To the reader: each result here is what a machine-learned model estimates the named functional would give, not a calculation or measurement. Some random noise has been added.

Modelling the Fe<sub>i</sub>–Si<sub>Te</sub> pair in zinc-blende cadmium(II) telluride with ML-predicted HSE06, one finds that the complex binding energy (positive means attraction) for neutral pair from neutral constituents is 2.64 eV.
For the bulk-to-interface segregation energy of the molybdenum interstitial located at the SiGe₃(001)/a-Dy₀.₆Hf₀.₄O₁.₇ boundary (remark: an idealized interface; a learned potential made the glass), ML-predicted r2SCAN yields about -1.80 eV.
Question: For an Al atom occupying a W lattice site complexed with a Hf interstitial defect in 2H-WS2, what is the E_bind (positive = bound) for neutral pair from neutral constituents in ML-predicted HSE06? Answer: about 1.8 eV.
In this work, the interfacial work of separation (both surfaces relaxed, impurity retained by the one that binds it more strongly) for TiN(110) coated with Pd(111), with 6.8 atoms of oxygen per square nanometre at the boundary (remark: not checked against measurements) at the ML-predicted r2SCAN level is 0.9 J/m2.
What does ML-predicted r2SCAN give for the relaxed work of separation (cost per unit area of detaching the film, with the impurity on the more favourable face) of an interface holding sulfur at 0.38 monolayer coverage between Sn(100) and Ni₂B(101) (remark: not checked against measurements)? 0.6 J/m2.
